Estimated by a model fitted to DFT

When Y3Ge5(011) on MoN(10-10) is calculated with ML-estimated r²SCAN+rVV10, the work of separation is 2.6 J m⁻².

We ran ML-estimated r²SCAN+rVV10 on Li(110) on Fe(110) and found that its work of separation is 2.2 J m⁻².

When P6/mmm BaAg5(0001) on P-3m1 TiS2(0001) is calculated with ML-estimated r²SCAN+rVV10 (remark: this method failed a lab check: work of separation), the work of separation is 1.5 J m⁻².

When In6S7(100) on SnSb2Te4(0001) is calculated with ML-estimated r²SCAN+rVV10, the work of separation is 0.3 J m⁻².

When TaAs(101) on LiPb(01-12) is calculated with ML-estimated r²SCAN+rVV10, the work of separation is 1.5 J m⁻².

When PtSn(10-11) on CdCl2(0001) is calculated with ML-estimated r²SCAN+rVV10 (remark: this method failed a lab check: work of separation), the work of separation is 0.4 J m⁻².

We ran ML-estimated r²SCAN+rVV10 on Ta2AlC(0001) on MoSi2(101) and found that its work of separation is 4.8 J m⁻².

We ran ML-estimated r²SCAN+rVV10 on TiN(100) on Hf2Ge(211) and found that its work of separation is 2.3 J m⁻².

We ran ML-estimated r²SCAN+rVV10 on TaSi2(10-10) on Li2Te(110) (remark: this method failed a lab check: work of separation) and found that its work of separation is 1.2 J m⁻².

When P63/mmc Nb2AlC(0001) on P21/c Co2Al9(101) is calculated with ML-estimated r²SCAN+rVV10, the work of separation is 4.4 J m⁻².

We ran ML-estimated r²SCAN+rVV10 on NbTe2(20-1) on Hf(0001) and found that its work of separation is 2.1 J m⁻².

We ran ML-estimated r²SCAN+rVV10 on rhombohedral Ga2O3(10-11) on Cs2P3(001) and found that its work of separation is 0.7 J m⁻².

We ran ML-estimated r²SCAN+rVV10 on CoB(001) on Ba2Nb5O9(001) and found that its work of separation is 2 J m⁻².

We ran ML-estimated r²SCAN+rVV10 on LiPd(10-10) on Pt2Si(112) and found that its work of separation is 3.6 J m⁻².

We ran ML-estimated r²SCAN+rVV10 on LaInO3(100) on SrZnO2(001) and found that its work of separation is 2 J m⁻².

When Ni3S2(01-12) on Mo3Ga(110) is calculated with ML-estimated r²SCAN+rVV10, the work of separation is 4.4 J m⁻².

When Zr3Ge(100) on ZrW2(100) is calculated with ML-estimated r²SCAN+rVV10, the work of separation is 4.7 J m⁻².

When TiSi2(111) [Fddd] on VTc(111) is calculated with ML-estimated r²SCAN+rVV10, the work of separation is 5 J m⁻².

We ran ML-estimated r²SCAN+rVV10 on SnTe(111) on Cs2TeBr6(111) and found that its work of separation is 0.2 J m⁻².

When NbB(001) on SrMg(110) is calculated with ML-estimated r²SCAN+rVV10, the work of separation is 1.9 J m⁻².

We ran ML-estimated r²SCAN+rVV10 on BaMoO3(100) on LaPt2(100) and found that its work of separation is 3.2 J m⁻².

When a Ta(110)/MoC(10−11) stack is calculated with ML-estimated r²SCAN+rVV10 (remark: this method has passed no lab check, and failed one on pairs that react), the work of separation is 5.1 J m⁻².

When TaN(10-11) [P-6m2] on ZrSiO4(110) is calculated with ML-estimated r²SCAN+rVV10 (remark: this method failed a lab check: work of separation), the work of separation is 2.2 J m⁻².

We ran ML-estimated r²SCAN+rVV10 on Mo5Ge3(110) on NbIr(101) and found that its work of separation is 4.3 J m⁻².